Approximate values from a learned model for materials that may not exist

ML-HSE06 run on double perovskite Ba2DyNbO6(110), from the bulk band edges (remark: 4f levels left out) finished: ionization energy = 6.7 eV